| formula | symmetry | case | method | remark | result |
|---|---|---|---|---|---|
| ZnGa2TiO6 | No. 8 | (010) slab, from the bulk band edges | ML-DFT (r2SCAN) | - | ionization potential 7.04 eV |
| Sr9Al4 | I4/m | - | ML-DFT (r2SCAN) | - | plasma frequency 1.65 eV |
| LuLaO2 | No. 166 | - | ML-DFT (r2SCAN) | - | bulk modulus 132 GPa |
| Cu3Al | Pmmn | Al and Cu on each other's sites, charge: 0 | ML-DFT (r2SCAN) | - | energy to exchange two nearby atoms 0.46 eV |
| Fm-3m SrF2(111) on P21/c GeS2(001) | - | - | ML-r²SCAN+rVV10 with HSE06 band edges | - | valence offset (film less substrate) -2.23 eV |
| Na2LiRhO4 | P2/m | interstitial O | ML-hybrid DFT (HSE06) | further charges may be stable | transition level above valence band (+1/0) 0.61 eV |
| Mg3NiGa2 | P4/mmm | (102) surface | ML-DFT (r2SCAN) | - | work function 3.80 eV |
| non-crystalline Al34Ga20Se41Te5 | - | - | ML-r²SCAN+rVV10 | a learned potential made the glass | Young's modulus 54 GPa |
| MgY2Ge6 | No. 11 | - | ML-DFT (r2SCAN) | - | shear modulus 42.5 GPa |
| fcc Au(111)/monoclinic NdSe2(100) contact | - | - | ML-r²SCAN+rVV10 with HSE06 band edges | this method failed a lab check; 4f levels left out | electron barrier -0.12 eV |
| film of La3S4 on Ge(100) | - | - | ML-r²SCAN with HSE06 band edges | this method failed a lab check | electron barrier 0.27 eV |
| film of ScNi on GaN(10-10) | - | - | ML-r²SCAN with HSE06 band edges | this method failed a lab check | electron barrier 0.68 eV |